Surrogate-model predictions

Calculations on I4/mmm In(110) on P4/mmm TaRu(101) with surrogate r2SCAN+rVV10 yield an interfacial work of separation of 2.45 J m⁻².

With surrogate r2SCAN+rVV10, we obtain for a BaSiN$_{2}$(010) (Cmce)/NaMgF$_{3}$(001) (Pnma) stack an interfacial work of separation of 0.4 J m⁻².

Calculations on the Al(111)–Sn-terminated orthorhombic perovskite-structured CaSnO$_{3}$(010) interface with surrogate r2SCAN+rVV10 (remark: this method failed a lab check: a work of adhesion's change between two substrates) yield an interfacial work of separation of 2.41 J m⁻².

Calculations on the Fe(110)–sinoite-structured Si$_{2}$N$_{2}$O(010) interface with surrogate r2SCAN+rVV10 (remark: this method failed its lab check) yield an interfacial work of separation of 2.69 J m⁻².

With surrogate r2SCAN+rVV10, we obtain for an InTe(100) (Fm-3m)/Nb$_{3}$Sn(110) (Pm-3n) stack an interfacial work of separation of 2.65 J m⁻².

With surrogate r2SCAN+rVV10, we obtain for a ZrRh$_{3}$(111) (Pm-3m)/NdMg$_{2}$(111) (Fd-3m) stack an interfacial work of separation of 3.24 J m⁻².

Calculations on P63/mmc Zr(0001) on P63/mmc Na3P(0001) with surrogate r2SCAN+rVV10 (remark: this method failed a lab check: work of separation) yield an interfacial work of separation of 0.97 J m⁻².

With surrogate r2SCAN+rVV10, we obtain for a Nb$_{3}$Te(110) (Pm-3n)/Pd$_{5}$B$_{2}$(100) (C2/c) stack an interfacial work of separation of 4.3 J m⁻².

Calculations on F-43m NiMnSb(100) on P63/mmc AgAlO2(10-10) with surrogate r2SCAN+rVV10 (remark: this method failed a lab check: work of separation) yield an interfacial work of separation of 1.61 J m⁻².

Calculations on P-1 Nb2Se9(010) on Fdd2 Ba3P4(010) with surrogate r2SCAN+rVV10 yield an interfacial work of separation of 0.88 J m⁻².

With surrogate r2SCAN+rVV10, we obtain for Pm-3m YPd3(100) on Cmce LaOS(201) (remark: this method failed a lab check: work of separation) an interfacial work of separation of 2.24 J m⁻².

Calculations on P6/mmm MgB2(10-11) on P63/mmc WS2(0001) with surrogate r2SCAN+rVV10 (remark: this method failed a lab check: work of separation) yield an interfacial work of separation of 0.57 J m⁻².

Calculations on a Th(100) (Fm-3m)/Mo$_{2}$C(111) (Pbcn) stack with surrogate r2SCAN+rVV10 yield an interfacial work of separation of 3.73 J m⁻².

With surrogate r2SCAN+rVV10, we obtain for a Ti$_{3}$Al(10-10) (P6$_{3}$/mmc)/GaGeTe(0001) (R-3m) stack (remark: this method failed a lab check: work of separation) an interfacial work of separation of 1.73 J m⁻².

Calculations on a TbTe(100) (Fm-3m)/CoGa$_{3}$(001) (P4$_{2}$/mnm) stack with surrogate r2SCAN+rVV10 yield an interfacial work of separation of 1.62 J m⁻².

Calculations on a ThRh$_{3}$(110) (Pm-3m)/BaTiO$_{3}$(11-20) (R3m) stack with surrogate r2SCAN+rVV10 (remark: this method failed a lab check: work of separation) yield an interfacial work of separation of 1.96 J m⁻².

Calculations on P63/mmc BN(0001) on Pnma Sn2S3(001) with surrogate r2SCAN+rVV10 yield an interfacial work of separation of 0.23 J m⁻².

With surrogate r2SCAN+rVV10, we obtain for a ScGe$_{2}$(010) (Cmcm)/CaF$_{2}$(110) (Fm-3m) stack (remark: this method failed a lab check: work of separation) an interfacial work of separation of 1.2 J m⁻².

With surrogate r2SCAN+rVV10, we obtain for a TbAs(100) (Fm-3m)/CaSe(100) (Fm-3m) stack (remark: this method failed a lab check: work of separation) an interfacial work of separation of 1.16 J m⁻².

Calculations on a Co$_{2}$B(101) (I4/mcm)/HoN(100) (Fm-3m) stack with surrogate r2SCAN+rVV10 (remark: this method failed a lab check: work of separation) yield an interfacial work of separation of 2.37 J m⁻².

With surrogate r2SCAN+rVV10, we obtain for a MnBi(10-10) (P6$_{3}$/mmc)/BaMg$_{2}$Bi$_{2}$(0001) (P-3m1) stack (remark: this method failed a lab check: work of separation) an interfacial work of separation of 0.64 J m⁻².

Calculations on the Os(0001)–MnP-structured PdSi(011) interface with surrogate r2SCAN+rVV10 (remark: this method has passed no lab check, and failed one on pairs that react) yield an interfacial work of separation of 3.75 J m⁻².

With surrogate r2SCAN+rVV10, we obtain for I4/mmm Gd2BiO2(001) on P63/mmc MoSe2(0001) (remark: this method failed a lab check: work of separation) an interfacial work of separation of 1.82 J m⁻².

With surrogate r2SCAN+rVV10, we obtain for a VP(10-10) (P6$_{3}$/mmc)/ZrN(100) (Fm-3m) stack an interfacial work of separation of 1.93 J m⁻².

Calculations on P-62m TaN(11-20) on P-6m2 MoP(10-10) with surrogate r2SCAN+rVV10 yield an interfacial work of separation of 1.33 J m⁻².

With surrogate r2SCAN+rVV10, we obtain for P6/mmm CoSn(20-21) on Fm-3m Rh(110) an interfacial work of separation of 3.54 J m⁻².

With surrogate r2SCAN+rVV10, we obtain for Fm-3m YSe(100) on Pnma IrSi(101) an interfacial work of separation of 2.41 J m⁻².

With surrogate r2SCAN+rVV10, we obtain for P63/mmc Ti2GaN(0001) on R-3m RbDyS2(10-14) (remark: this method failed a lab check: work of separation) an interfacial work of separation of 1.95 J m⁻².

Calculations on a Ti$_{2}$C(100) (Fd-3m)/YSb(100) (Fm-3m) stack with surrogate r2SCAN+rVV10 yield an interfacial work of separation of 2.06 J m⁻².

Calculations on a CuScO$_{2}$(10-10) (P6$_{3}$/mmc)/InN(11-20) (P6$_{3}$mc) stack with surrogate r2SCAN+rVV10 yield an interfacial work of separation of 0.85 J m⁻².

With surrogate r2SCAN+rVV10, we obtain for the Nb(110)–Sn-terminated orthorhombic perovskite-structured SrSnO$_{3}$(010) interface (remark: this method failed a lab check: a work of adhesion's change between two substrates) an interfacial work of separation of 4.11 J m⁻².

With surrogate r2SCAN+rVV10, we obtain for P63/mmc V2AlC(0001) on C2/m SrBi2O4(100) (remark: this method failed a lab check: work of separation) an interfacial work of separation of 1.78 J m⁻².